Ca₂Ge₂Te₅(100) [Pna2₁, #33] was studied in ML-r²SCAN+rVV10, where its predicted surface band gap equals 0.83 eV.

Within ML-DFT (r2SCAN), the (110) surface of NdNbO4 [C2/c] (remark: 4f levels left out) is found to have a predicted surface band gap of 4.20 eV.

YbInO₃(213̄0) [P6₃/mmc, #194] was studied in ML-DFT (r2SCAN), where its predicted surface band gap equals 0.65 eV.

The (11-24) surface of NaBeP [P63/mmc] was studied in ML-DFT (r2SCAN), where its predicted surface band gap equals 1.58 eV.